Output of a DFT surrogate for materials that may not exist (not simulated directly).

Mn2B3 (P2_1/m, no. 11) / ML-DFT (r2SCAN) / maximum local magnetic moment 2.47 μ_B
Ni2GaS4 (R-3m) / ML-r2SCAN+rVV10 / maximum local magnetic moment 1.02 μ_B
Pu4NaS5 (I4/m, no. 87) / ML-r2SCAN+U / maximum local magnetic moment 5.4 μ_B
Pb3Mo2Sn3V2O18 (P2_1, no. 4) / ML-r2SCAN+U / maximum local magnetic moment 0.85 μ_B